compound & space group & case & theory & remark & result \\
\hline
GdPmO₃ (gadolinium promethium oxide) & Pnma, no. 62 & interchange of one Gd atom and one Pm atom, charge: 0 & ML-r2SCAN & - & antisite pair formation energy (nearby sites) 0.14 eV \\
As₂Te₂S & R-3m, no. 166 & - & ML-r2SCAN+rVV10 & - & ε(0) 204 \\
Rb₃HgCl₅ (rubidium mercury chloride) & I4/mcm, no. 140 & (110) surface plane, from the bulk band edges & ML-HSE06 & - & ionization energy 6.81 eV \\
P-3m1 SrMg2Sb2(0001) on P63/mmc GaSe(0001) & - & - & ML-r2SCAN+rVV10 with HSE06 band edges & - & ΔEv (film relative to the substrate) 1.60 eV \\
Rh₂Pt₄SnCu₂S₁₀ & I2₁2₁2₁, no. 24 & 300 K & ML-r2SCAN & - & lattice thermal conductivity κ_pure of isotopically pure material 8.1 W/mK \\
Zr₂CuHg intermetallic & F-43m, no. 216 & - & ML-r2SCAN & - & room-temperature resistivity 67 micro-ohm cm \\
Na₃Mg₈Si₆Pd₁₇ & Fmmm, no. 69 & - & ML-r2SCAN & - & room-temperature resistivity 19.3 micro-ohm cm \\
Re contact on InAlAs₂ (110) & - & - & ML-r2SCAN & - & interfacial energy 1.47 J/m2 \\
bcc Re & - & As as a dilute alloying solute & ML-r2SCAN & - & E_sol relative to the pure solute element 1.18 eV \\
Sr (111)/Li₃PO₄ (110) interface & - & - & ML-r2SCAN+rVV10 & this method failed a lab check & ideal work of separation (W_sep) 0.44 J/m2 \\
C₈H₉N₃O₂S₂ & P-1, no. 2 & - & ML-r2SCAN+rVV10 & - & hole effective mass 6.7 m0 \\
InZr₃F₁₅ (indium zirconium fluoride) & R-3c, no. 167 & (10-10) surface plane, from the bulk band edges & ML-HSE06 & - & ionization energy 12.06 eV \\
V & P4₂/mnm, no. 136 & (101) surface plane & ML-PBEsol & - & work function Φ 4.10 eV \\
non-crystalline GaSiTeS (atomic ratio Ga:Si:Te:S = 15:20:27:38) & - & - & ML-r2SCAN+rVV10 & a learned potential made the glass & density 3.47 g/cm^3 \\
Rh₃IrGa₄ intermetallic & P4/mmm, no. 123 & - & ML-PBEsol & - & K0 222 GPa \\
Cu₂HfO₄ (copper hafnium oxide) & P2₁, no. 4 & - & ML-r2SCAN & - & K0 161 GPa \\
SrRhB & P4/nmm & (101) surface & ML-r2SCAN+rVV10 & - & work function Φ 3.38 eV \\
AlF₃ (10-14) [R-3c]/ZrO₂ (110) [Fm-3m] stack & - & - & ML-r2SCAN+rVV10 with HSE06 band edges & - & ΔEv (film relative to the substrate) -3.70 eV \\
SiC (110) [F-43m] with a CaMg₂Sb₂ (10-11) [P-3m1] overlayer & - & - & ML-r2SCAN+rVV10 & this method failed a lab check & separation work 1.29 J/m2 \\
single-layer WS₂/AuIn₂ (111) & - & - & ML-r2SCAN+rVV10 with HSE06 band edges & this method failed a lab check & Schottky barrier height for electrons 0.56 eV \\
Ga7W2N9 & P21 & - & ML-r2SCAN & - & ΔHf -0.49 eV per atom \\
Rh₇Pt₈Zn₇Ta₇Li₄ & I-4m2, no. 119 & - & ML-r2SCAN & - & predicted band-gap energy 0.00 eV \\
CsAgS & Cmcm & - & ML-r2SCAN and r2SCAN+rVV10 & - & optical dielectric constant 4.02 \\
Zn2GeSiN4 & I-4 & Zn migration by the interstitial mechanism, charge: 2, path: the easiest & ML-HSE06 on a learned potential's paths & - & activation energy for migration 0.64 eV \\
CaGd₂Te₄ (calcium gadolinium telluride) & P2/m, no. 10 & - & ML-DD-r2SCANH with spin-orbit coupling & - & predicted band-gap energy 1.41 eV \\
CsPbCl₃ (110) [Pm-3m] with a Cu (110) [Fm-3m] overlayer & - & - & ML-r2SCAN+rVV10 & this method failed a lab check & separation work 0.77 J/m2 \\
junction between β-AlGaO₃ and β-Al₀.₇₅In₀.₂₅GaO₃, strained to β-Al₁.₂₅In₀.₅Ga₀.₂₅O₃ (010) & - & - & an ML model of a dielectric-dependent hybrid+SOC & this method failed a lab check & ΔEv (first layer relative to the second layer) -0.01 eV \\
Ni (111)/Li₂O (111) interface & - & - & ML-r2SCAN+rVV10 with HSE06 band edges & - & Schottky barrier height for electrons 5.03 eV \\
AgTl₃Rb₂Cs₅I₉ & C2/c, no. 15 & - & ML-r2SCAN+rVV10 & - & effective mass of electrons 0.69 m0 \\
copper indium sulfide & I-42d & neodymium substituting for copper, growth conditions giving the lowest defect formation energy & ML-r2SCAN with HSE06 band edges & further charges may be stable & defect formation energy E^f for a mid-gap Fermi level 2.04 eV \\
junction between In₀.₃₇₅Ga₀.₆₂₅As₀.₈₁₂₅Sb₀.₁₈₇₅ and In₀.₂₅Al₀.₆₈₇₅Ga₀.₀₆₂₅As, strained to InP (001) & - & - & ML-HSE06+SOC & this method failed a lab check & ΔEv (first layer relative to the second layer) 0.51 eV \\
B3AsP2 & Cc & B and As on each other's sites, charge: 0 & ML-r2SCAN+rVV10 & - & antisite pair formation energy (nearby sites) 2.26 eV \\